GaNb on amorphous ZrO2 with 4.5 O/nm² between them was studied in ML-r2SCAN (remark: a learned potential made the glass), where its unrelaxed work of separation equals 3.01 J/m².

Within ML-r2SCAN, Ga8Cu7AgO16 (#12) is found to have an electronic permittivity by r2SCAN of 5.49.

monolayer WS2 on Ag(100) was studied in ML-r2SCAN+rVV10, where its unrelaxed work of separation equals 0.68 J/m².

SnPd4As3 (#187) was studied in ML-r2SCAN, where its shear modulus equals 27.6 GPa.

Within ML-r2SCAN with HSE06 band edges, Ti vacancy in Mn3TiO8 (P-1) (remark: further charges may be stable) is found to have a transition level above valence band (+1/0) of 1.00 eV.

amorphous germanium zirconium phosphorus oxide (Zr/(Ge+Zr+P) = 0.17, P/(Ge+Zr+P) = 0.04) was studied in ML-r2SCAN (remark: a learned potential made the glass), where its static dielectric constant equals 7.46.

Interstitial Ag in Ag4UO5 (I4/m) was studied in ML-r2SCAN with HSE06 band edges (remark: further charges may be stable), where its transition level above valence band (+1/0) equals 1.76 eV.

Within ML-r2SCAN+U, CrTa2O5N (R3) is found to have an estimated band gap of 2.47 eV.